Machine-learning estimates, not calculations

{"formula": "Pbcn Mo2C(111) on P-31m Ta2N(10-10)", "xc": "ML-r²SCAN+rVV10", "interfacial work of separation [J m⁻²]": 4.67}
{"formula": "Ni(111) on LaPO4(010) (monazite structure)", "xc": "ML-r²SCAN+rVV10", "remark": "this method failed a lab check: a work of adhesion's change between two substrates", "interfacial work of separation [J m⁻²]": 0.77}